Estimates for ideal, clean interfaces

We ran ML-r2SCAN+rVV10 on Fe₂B (001) grown on BaPd (010) and found that its work of separation (WoS) is 1.43 J/m2.

When VN (100) grown on TmAu (110) is calculated with ML-r2SCAN+rVV10, the work of separation (WoS) is 2.15 J/m2.

We ran ML-r2SCAN+rVV10 on Mo₃Ga (100) grown on W₂C (111) and found that its work of separation (WoS) is 5.14 J/m2.

We ran ML-r2SCAN+rVV10 on CuGaSe₂ (101) grown on cubic CsPbBr₃ (110) and found that its work of separation (WoS) is 0.29 J/m2.

When P213 CoSi(110) on Cmcm CaPtO3(110) is calculated with ML-r2SCAN+rVV10 (remark: this method failed a lab check: work of separation), the work of separation (WoS) is 3.3 J/m2.

We ran ML-r2SCAN+rVV10 on Fm-3m AcH2(110) on P-4m2 AlGaAs2(112) [zincblende (110)] (remark: this method failed a lab check: work of separation) and found that its work of separation (WoS) is 1.44 J/m2.

We ran ML-r2SCAN+rVV10 on InTe (100) grown on SrTl (100) and found that its work of separation (WoS) is 1.58 J/m2.

We ran ML-r2SCAN+rVV10 on Ir(111) on HfO2(001) (baddeleyite structure) (remark: this method failed a lab check: a work of adhesion's change between two substrates) and found that its interfacial cleavage energy is 1.48 J/m2.

When Y₂C (0001) grown on ZnTe (100) is calculated with ML-r2SCAN+rVV10 (remark: this method failed a lab check: work of separation), the work of separation (WoS) is 1.87 J/m2.

We ran ML-r2SCAN+rVV10 on Fm-3m YB12(100) on I-43d Sc4C3(100) (remark: this method failed a lab check: work of separation) and found that its work of separation (WoS) is 3.6 J/m2.

When Rh (100) grown on Na₂O (111) is calculated with ML-r2SCAN+rVV10 (remark: this method failed a lab check: work of separation), the work of separation (WoS) is 0.71 J/m2.

We ran ML-r2SCAN+rVV10 on PtSb (10-11) grown on InAs (100) (remark: this method failed a lab check: work of separation) and found that its work of separation (WoS) is 1.4 J/m2.

When Cu₃Au (111) on top of FeB-structured ZrSi (111) is calculated with ML-r2SCAN+rVV10 (remark: this method has passed no lab check, and failed one on pairs that react), the interfacial cleavage energy is 2.75 J/m2.

We ran ML-r2SCAN+rVV10 on Ti₂O (0001) grown on VRh₃ (111) and found that its work of separation (WoS) is 5.6 J/m2.

We ran ML-r2SCAN+rVV10 on Rh (110) grown on BAs (110) (remark: this method failed a lab check: work of separation) and found that its work of separation (WoS) is 3.9 J/m2.

We ran ML-r2SCAN+rVV10 on Ir₂P (110) grown on LaSn₃ (110) and found that its work of separation (WoS) is 2.52 J/m2.

We ran ML-r2SCAN+rVV10 on Pd (001) on top of FeSi-structured CoSi (001) (remark: this method has passed no lab check, and failed one on pairs that react) and found that its interfacial cleavage energy is 3.87 J/m2.

We ran ML-r2SCAN+rVV10 on trigonal GeO₂ (10-10) grown on Ba₃SiO₅ (110) and found that its work of separation (WoS) is 2.67 J/m2.

We ran ML-r2SCAN+rVV10 on NdMg₂ (111) grown on NbO (110) and found that its work of separation (WoS) is 2.18 J/m2.

We ran ML-r2SCAN+rVV10 on Be (0001) on top of bismite-structured Bi₂O₃ (010) (remark: this method failed a lab check: a work of adhesion's change between two substrates) and found that its interfacial cleavage energy is 1.19 J/m2.

We ran ML-r2SCAN+rVV10 on BaAg₂ (011) grown on TmIn₃ (110) and found that its work of separation (WoS) is 1.37 J/m2.

We ran ML-r2SCAN+rVV10 on Ta₂Se (001) grown on ZrRh₃ (110) and found that its work of separation (WoS) is 1.79 J/m2.

We ran ML-r2SCAN+rVV10 on Cmcm BaPd(010) on P-6m2 TaN(10-10) and found that its work of separation (WoS) is 1.54 J/m2.

When RuSi (110) grown on cubic ZnS (110) is calculated with ML-r2SCAN+rVV10, the work of separation (WoS) is 1.22 J/m2.